Machine-learning estimates, not calculations

TiSi₂(010) [Cmcm] with a Nb₄N₅(100) overlayer / ML-predicted r2SCAN+rVV10 / W_sep: 3.1 J/m2
Mg(0001) with a MnPt(110) overlayer / ML-predicted r2SCAN+rVV10 / W_sep: 2.8 J/m2
TbN(100) with a Pt(111) overlayer / ML-predicted r2SCAN+rVV10 (remark: this method failed a lab check: work of separation) / W_sep: 2.72 J/m2
Fm-3m Pb(111) on R-3m TlBiS2(10-14) / ML-predicted r2SCAN+rVV10 (remark: this method failed a lab check: work of separation) / W_sep: 0.65 J/m2
TaMoN(001) with a Ti₂O₃(112̄0) overlayer / ML-predicted r2SCAN+rVV10 / W_sep: 2.07 J/m2
P4/mbm YB4(110) on Fddd TiSi2(010) / ML-predicted r2SCAN+rVV10 / W_sep: 2.77 J/m2
hexagonal GaN(101̄0) with a SrPd₅(0001) overlayer / ML-predicted r2SCAN+rVV10 (remark: this method failed a lab check: work of separation) / W_sep: 2.55 J/m2
Rb₃AuO(110) with a cubic ZnS(100) overlayer / ML-predicted r2SCAN+rVV10 / W_sep: 0.83 J/m2
BiSe₂(100) with a Cr₂AlC(0001) overlayer / ML-predicted r2SCAN+rVV10 (remark: this method failed a lab check: work of separation) / W_sep: 3.07 J/m2
Ta₂C(011̄2)–Na(110) interface / ML-predicted r2SCAN+rVV10 (remark: this method has passed no lab check, and failed one on pairs that react) / W_sep: 1.36 J/m2
CdTe(110) with an Yb(111) overlayer / ML-predicted r2SCAN+rVV10 (remark: this method failed a lab check: work of separation) / W_sep: 1.42 J/m2
PrSF(001) with a CdSnP₂(110) overlayer / ML-predicted r2SCAN+rVV10 / W_sep: 0.62 J/m2
B₆O(0001) with an Al₄CO₄(110) overlayer / ML-predicted r2SCAN+rVV10 / W_sep: 2.12 J/m2
Pm-3m BaZrO3(110) on Pm-3m BaSnO3(110) / ML-predicted r2SCAN+rVV10 / W_sep: 3.34 J/m2
Bi₂GeO₅(100) with a TiH₂(101) overlayer / ML-predicted r2SCAN+rVV10 (remark: this method failed a lab check: work of separation) / W_sep: 2.14 J/m2
TiGe₂(111) with a Ni₃Sn₄(001) overlayer / ML-predicted r2SCAN+rVV10 / W_sep: 1.69 J/m2